Surrogate-model predictions

{"compound": "NiS(11-20)/TaRu(101) junction", "method": "estimated r²SCAN+rVV10", "work of separation [J/m²]": 3.2}
{"compound": "HoRh(111)/BaSnO3(110) junction", "method": "estimated r²SCAN+rVV10", "remark": "this method failed a lab check: work of separation", "work of separation [J/m²]": 2.7}
{"compound": "HoHg(110)/Ti2C(110) junction", "method": "estimated r²SCAN+rVV10", "work of separation [J/m²]": 3.2}
{"compound": "AlB2(0001)/Cd(0001) junction", "method": "estimated r²SCAN+rVV10", "work of separation [J/m²]": 1.1}
{"compound": "Ru(0001)/Ni3C(10-14) junction", "method": "estimated r²SCAN+rVV10", "work of separation [J/m²]": 4.3}
{"compound": "I-43m Ca4Al6O13(100) on P42/mnm GeO2(100)", "method": "estimated r²SCAN+rVV10", "work of separation [J/m²]": 1}
{"compound": "YPd3(111)/Ag3Sn(021) junction", "method": "estimated r²SCAN+rVV10", "work of separation [J/m²]": 2.5}
{"compound": "Ti6O(0001)/ZrSiSe(001) junction", "method": "estimated r²SCAN+rVV10", "work of separation [J/m²]": 2.6}
{"compound": "Ru(10-10)/SrSn(010) junction", "method": "estimated r²SCAN+rVV10", "work of separation [J/m²]": 2.1}
{"compound": "SrO2(001)/Ba2ZnBi2(010) junction", "method": "estimated r²SCAN+rVV10", "work of separation [J/m²]": 0.5}
{"compound": "LaZn(110)/HfSiO4(100) junction", "method": "estimated r²SCAN+rVV10", "remark": "this method failed a lab check: work of separation", "work of separation [J/m²]": 1.3}
{"compound": "Ti2AlN(0001)/Cr2O3(0001) junction", "method": "estimated r²SCAN+rVV10", "remark": "this method failed a lab check: work of separation", "work of separation [J/m²]": 4}
{"compound": "ZrH2(101)/hexagonal Co(10-11) junction", "method": "estimated r²SCAN+rVV10", "work of separation [J/m²]": 3.1}
{"compound": "YPt2(100)/LaNi2(100) junction", "method": "estimated r²SCAN+rVV10", "work of separation [J/m²]": 3.7}
{"compound": "Sr(111)–MgB-terminated aluminium diboride-structured MgB2(10−14) interface", "method": "estimated r²SCAN+rVV10", "remark": "this method has passed no lab check, and failed one on pairs that react", "work of separation [J/m²]": 1.7}
{"compound": "Pm-3m ZrRh3(100) on P63/mmc La(0001)", "method": "estimated r²SCAN+rVV10", "work of separation [J/m²]": 4.1}